Surrogate-model predictions

crystal	theory	remark	work of separation [J/m²]
film of Li(110) on V$_5$Si$_3$(100)	ML-predicted r²SCAN+rVV10	-	2.21
film of PtSn$_2$(111) on CdO(100)	ML-predicted r²SCAN+rVV10	this method failed a lab check: work of separation	0.89